compound & space group & method & result \\
\hline
MgRhAs & P-62m & ML-r²SCAN & light transmittance τv of a 10 nm layer 36.2 % \\
NiSr5 & P4/mmm & ML-r²SCAN & Young's modulus 22.6 GPa \\
Hf2V3Ni & R-3m & ML-r²SCAN & volume-normalized absorption cross section of a small nanosphere in water (400–700 nm) 13.5 μm²/μm³ \\
ZnSn2P3 & P-3m1 & ML-r²SCAN & DOS at the Fermi level 0.233 per eV per atom \\
Hf16Fe4Co3Pd & I422 & ML-r²SCAN & light transmittance τv of a 10 nm layer 20.4 % \\
Co2RuAlC & P4/mmm & ML-r²SCAN & d(log moment)/d(log volume) 2.22 \\
Ru3CuTi2 & P4/mmm & ML-r²SCAN & interband contribution to ε2 at 1.25 eV 23.9 \\
ZrGaAg4Pt3 & P4/mmm & ML-r²SCAN & interband contribution to ε2 at 0.75 eV 37.9 \\